# Properties predicted by machine learning for known or invented materials (not simulated directly)

Q: What does ML-r2SCAN give for Co₃In₁₈CrAl₆ [Fmm2]?
A: The elastic constant (C33) is 106 GPa.

Task: estimate the ML-r2SCAN+rVV10 result for InSb3Te6 [P21/m].
Answer: elastic constant (C33) 30 GPa

Q: What does ML-r2SCAN+U give for Pd₂MgF₆ [P3̄1m]?
A: The elastic constant (C33) is 112 GPa.

Task: estimate the ML-r2SCAN result for Mg3Ru5Ti4 [Pm].
Answer: elastic constant (C33) 216 GPa

Q: What does ML-r2SCAN+rVV10 give for Cd₃SeS₂ [Fdd2]?
A: The elastic constant (C33) is 77 GPa.

Q: What does ML-r2SCAN+rVV10 give for InBiSe [Pnma]?
A: The elastic constant (C33) is 41 GPa.

Q: What does ML-r2SCAN give for HfBaSiGe₂O₉ [C2/c]?
A: The elastic constant (C33) is 194 GPa.

Q: What does ML-r2SCAN give for Pt₃NiFe₃Cr₂V₃ [Pmmm]?
A: The elastic constant (C33) is 258 GPa.

Task: estimate the ML-r2SCAN result for SrScB₂Os₃Au₂ [Pmmn].
Answer: elastic constant (C33) 224 GPa

Q: What does ML-r2SCAN give for AuAg₄ [I4/m]?
A: The elastic constant (C33) is 134 GPa.

Task: estimate the ML-r2SCAN+rVV10 result for VBi₂La₆Se₃ [C2/m].
Answer: elastic constant (C33) 90 GPa

Task: estimate the ML-r2SCAN result for Rh₆Hf₂Ge₃ [P6̄2m].
Answer: elastic constant (C33) 260 GPa

Task: estimate the ML-r2SCAN result for Zr2AgSc3 [Cm].
Answer: elastic constant (C33) 122 GPa

Task: estimate the ML-r2SCAN result for Ta4WGeB2 [I4/mcm].
Answer: elastic constant (C33) 452 GPa

Q: What does ML-r2SCAN give for Sr5Sn2Se6NF5 [Pc]?
A: The elastic constant (C33) is 70 GPa.

Task: estimate the ML-r2SCAN result for Ga₃Sr₃AsSi₂O₁₄ [P321].
Answer: elastic constant (C33) 225 GPa

Task: estimate the ML-r2SCAN result for RbTmS2 [P31m].
Answer: elastic constant (C33) 90 GPa

Task: estimate the ML-r2SCAN+U result for Zn₂K₃O₈ [R3̄m].
Answer: elastic constant (C33) 67 GPa

Q: What does ML-r2SCAN+rVV10 give for NpTe₃ [P2₁/m]?
A: The elastic constant (C33) is 40 GPa.

Q: What does ML-r2SCAN give for In₃Ir₂Sr₂ [C2/m]?
A: The elastic constant (C33) is 125 GPa.

Task: estimate the ML-r2SCAN result for TlHf4S8 [R-3m].
Answer: elastic constant (C33) 23 GPa

Task: estimate the ML-r2SCAN result for ScCu₂TbSr₂O₇ [Ima2].
Answer: elastic constant (C33) 266 GPa

Q: What does ML-r2SCAN+rVV10 give for Bi₃Sr₁₀Sb₃ [P6̄2m]?
A: The elastic constant (C33) is 58 GPa.

Q: What does ML-r2SCAN give for ZnPd₃Y₄ [Pmm2]?
A: The elastic constant (C33) is 114 GPa.

Q: What does ML-r2SCAN+U give for Ni2FeTaO6 [R3]?
A: The elastic constant (C33) is 289 GPa.

Q: What does ML-r2SCAN+rVV10 give for InSi₂Te₃ [Immm]?
A: The elastic constant (C33) is 91 GPa.

Q: What does ML-r2SCAN give for Al₄Ni₅Ge [P4/m]?
A: The elastic constant (C33) is 236 GPa.

Q: What does ML-r2SCAN give for Sn₂PdBa₃O₉ [P3̄m1]?
A: The elastic constant (C33) is 278 GPa.

Q: What does ML-r2SCAN+rVV10 give for Au₂Ca₃As₂ [C2/m]?
A: The elastic constant (C33) is 93 GPa.

Task: estimate the ML-r2SCAN result for AgRh₄Sc₅ [P3̄].
Answer: elastic constant (C33) 189 GPa

Task: estimate the ML-r2SCAN result for Cu₃In₂ZnLa₃ [P6̄2m].
Answer: elastic constant (C33) 85 GPa

Task: estimate the ML-r2SCAN result for ScGdGe [I4/mmm].
Answer: elastic constant (C33) 149 GPa